Machine-learning estimates, not calculations

At the ML-r2SCAN level, Be on interstitial sites in the 0 charge state in SnO (tetragonal) shows an activation energy for migration of 0.88 eV. According to surrogate HSE06, Zn on Ge's site next to interstitial K in diamond-cubic Ge in Fd-3m has a defect-pair binding energy for Zn_Ge(-2) + K_i(+1) → Zn_Ge–K_i(-1) of 0.71 eV. According to surrogate HSE06, the nearest-neighbour pair of Li substituting for Si and a single Ge atom replacing Si in α-quartz SiO2 has a complex binding energy, Ge_Si(0) + Li_Si(0) → Ge_Si–Li_Si(0) of 0.57 eV. At the ML-estimated HSE06 level, Mn at a site normally held by Ga immediately neighbouring a single Ti atom replacing Ga in wurtzite GaN shows an equilibrium binding energy at the valence band's top of -0.72 eV. At the ML-estimated HSE06 level, Si at a Hf site beside substitutional O on the Hf sublattice in monoclinic HfO2 in P21/c shows a pair binding energy at total charge +1 of 1.11 eV. According to surrogate HSE06, a complex of substitutional N on the O sublattice and a Nb_Al substitution in sapphire (Al2O3) has a binding energy when E_F lies at the conduction band's bottom of -0.67 eV. According to surrogate DFT-HSE06, Si on As's site next to interstitial vanadium (V, which isn't a vacancy) in zinc-blende GaAs in F-43m (remark: shallow levels aren't counted) has a trap level Et − Ev (1+/0) of 0.75 eV. At the ML-predicted HSE06 level, the Fe_Hf-Sc_Hf pair in HfZrO4 in Pc (an ordered alloy) shows a binding energy evaluated at the host's own trapped hole's level of 0.21 eV. At the estimated HSE06 level, N on Sb's site next to interstitial Sb in cubic GaSb (remark: shallow levels aren't counted) shows a transition level above valence band (0/-1) of 0.45 eV. According to estimated HSE06, substitutional Ca on the Si sublattice paired with a Na atom at an interstitial site in 4H-SiC in P63mc has a binding energy (Fermi level at mid-gap) of 1.39 eV. At the ML-HSE06 level, a Cl_i interstitial next to a sodium atom at an interstitial site in 2H-MoS2 shows a binding energy (positive if they attract) (Cl_i(+1) + Na_i(+1) → Cl_i–Na_i(+2)) of -0.13 eV. According to estimated HSE06, a complex of carbon replacing an arsenic atom and substitutional carbon on the arsenic sublattice in CuAu-I ordered InGaAs2 in P-4m2 (an ordered alloy) has a binding energy of the complex formed via C_As(-1) + C_As(-1) → C_As–C_As(-2) of -0.48 eV. At the ML-estimated HSE06 level, a Pt_Si substitution next to interstitial Si in Si-I (remark: shallow levels aren't counted) shows a thermodynamic +1/0 level above the valence band of 0.42 eV. According to ML-predicted HSE06, Ti at a site normally held by Al as a nearest neighbour of one As atom in place of a host N atom in wurtzite AlN (remark: shallow levels aren't counted) has a +4/+3 level, VBM-referenced of 0.03 eV. According to estimated r2SCAN, interstitial Cr diffusion in BN in P63/mmc (hexagonal, charge +2) has a migration energy of 0.46 eV. At the estimated HSE06 level, H at an interstitial site as a nearest neighbour of Sb occupying one C site in diamond (remark: shallow levels aren't counted) shows a transition level above valence band (+2/+1) of 1.13 eV. At the ML-estimated HSE06 level, the B_Ti-Cr_i complex in tetragonal SrTiO3 shows a binding energy (positive if they attract) (B_Ti(0) + Cr_i(+3) → B_Ti–Cr_i(+3)) of 1.22 eV. At the ML-predicted HSE06 level, Cl on O moving with a neighbouring V_O with charge +3 in Y3Al5O12 in Ia-3d (garnet) shows a diffusion barrier of 1.97 eV. According to ML-HSE06, Nb on the La sublattice adjacent to a single Al atom replacing La in rhombohedral LaAlO3 (remark: shallow levels aren't counted) has a (+2/+1) level measured from the valence band maximum of 3.16 eV. At the estimated HSE06 level, C on the O site paired with a Cu_i interstitial in argutite (GeO2) shows a binding energy in the neutral charge state of 3.03 eV. According to surrogate HSE06, Zn occupying one Ca site next to Sc occupying one Ca site in fluorite CaF2 has a fixed-charge binding energy (q = +1) of 0.23 eV. According to estimated HSE06, C in place of one O atom next to a Cr interstitial in monoclinic ZrO2 has an energy released by the reaction C_O(+1) + Cr_i(+1) → C_O–Cr_i(+2) of 1.5 eV. According to estimated HSE06, a nearest-neighbor pair of strontium in place of one indium atom and substitutional lithium on the indium sublattice in bixbyite In2O3 has a charge-conserving binding energy for Li_In(+1) + Sr_In(0) → Li_In–Sr_In(+1) of 1.66 eV. At the ML-HSE06 level, the nearest-neighbour pair of F at a site normally held by O and the B_Zn substitutional defect in wurtzite ZnO in P63mc shows an association energy for B_Zn(+1) + F_O(+1) → B_Zn–F_O(+2) of -0.25 eV.